Estimates from a network trained on simulations for known or invented materials.

orthorhombic WRhBe (Imma) | ML-r2SCAN | cohesive energy 6.0 eV/atom
hexagonal TiF2 (P63/mmc) | ML-r2SCAN+rVV10 | cohesive energy 5.4 eV/atom
cubic LiScAg2 (Fm-3m) | ML-r2SCAN | cohesive energy 3.0 eV/atom
monoclinic Ga6Ni3Zn (P21/m) | ML-r2SCAN | cohesive energy 3.5 eV/atom
tetragonal Sc8Fe8Tc7W (P42/mmc) | ML-r2SCAN | cohesive energy 5.3 eV/atom
orthorhombic Zr2Si3Te (Cmcm) | ML-r2SCAN | cohesive energy 5.4 eV/atom
orthorhombic PbB5O7F3 (Cmc21) | ML-r2SCAN | cohesive energy 6.1 eV/atom
rhombohedral ScHf3Co4 (R-3m) | ML-r2SCAN | cohesive energy 5.7 eV/atom
rhombohedral Sr21Li7Cr7Po (R3m) | ML-r2SCAN+rVV10 | cohesive energy 2.3 eV/atom
tetragonal Y2ZrSi (P42/n) | ML-r2SCAN | cohesive energy 5.1 eV/atom
BiB3Te6 (P63/mcm) | ML-r2SCAN+rVV10 | cohesive energy 3.5 eV/atom
orthorhombic RhPd3Zn (Cmcm) | ML-r2SCAN | cohesive energy 4.1 eV/atom